| Formula | Symmetry | Theory | Interband ε2 (2 eV) |
|---|---|---|---|
| tetragonal Y2ScIr4Si3 | P-4m2, #115 | ML-r2SCAN | 14.0 |
| triclinic Sc4PTe3 | P-1, #2 | ML-r2SCAN+rVV10 | 5.67 |
| TiV6Ge | Pm-3 | ML-r2SCAN | 27.9 |
| orthorhombic VRhPdPt | Pmmm, #47 | ML-r2SCAN | 44.0 |
| La8GaSi21As35P | P-6m2 | ML-r2SCAN+rVV10 | 8.3 |
| Ti4In15Ga | P4/mmm | ML-r2SCAN | 28.7 |
| orthorhombic Li10Rh2H7 | Pmm2, #25 | ML-r2SCAN | 3.72 |
| cubic PaTe | Fm-3m, #225 | ML-r2SCAN | 8.2 |
| tetragonal Ti12AuAl3 | P4/mmm, #123 | ML-r2SCAN | 20.9 |
| cubic La12MgCo6 | Im-3, #204 | ML-r2SCAN | 20.9 |
| trigonal Y14SbIr14Ru7Au2 | P-31m, #162 | ML-r2SCAN | 23.5 |
| tetragonal La4Mg4CoBi3P2 | I-42d, #122 | ML-r2SCAN+rVV10 | 12.0 |
| orthorhombic La3Ru2Ga7 | Cmmm, #65 | ML-r2SCAN | 19.2 |
| rhombohedral Ti8P3C3N2 | R-3m, #166 | ML-r2SCAN | 18.2 |
| monoclinic TaCoRu2 | P2/m, #10 | ML-r2SCAN | 33.9 |
| tetragonal Sr2Au4AlGe3 | P-4m2, #115 | ML-r2SCAN | 13.7 |
| tetragonal La2MgAg4Si3 | P-4m2, #115 | ML-r2SCAN | 16.3 |
| orthorhombic Pt2Cu2Ga7 | Imm2, #44 | ML-r2SCAN | 22.8 |
| Zn4As2PTe | P2/m | ML-r2SCAN+rVV10 | 5.82 |
| trigonal Tl3PaPu2Te6 | P3, #143 | ML-r2SCAN+rVV10 | 2.93 |
| tetragonal CaMgGa2Al | I-4m2, #119 | ML-r2SCAN | 27.8 |
| rhombohedral Ti4MnVNi2 | R3m, #160 | ML-r2SCAN | 25.6 |
| rhombohedral Ca8Ag6Al | R-3, #148 | ML-r2SCAN | 7.2 |
| Pd9AuIn2 | P4/mmm | ML-r2SCAN | 17.5 |